Properties predicted by machine learning for known or invented materials (not calculations).

Sr$_5$YInMoO$_{11}$ [No. 69] | ML-r²SCAN (remark: without LO-TO splitting) | highest zone-center phonon 762 cm-1
rhombohedral RbNdTe₂ [#166] | ML-r²SCAN+rVV10 (remark: without LO-TO splitting) | highest zone-center phonon 144 cm-1
Ba$_3$TiSn$_3$O$_8$ [No. 44] | ML-r²SCAN+U (remark: without LO-TO splitting) | highest zone-center phonon 737 cm-1
SrInCuSe$_2$S [No. 63] | ML-r²SCAN (remark: without LO-TO splitting) | highest zone-center phonon 277 cm-1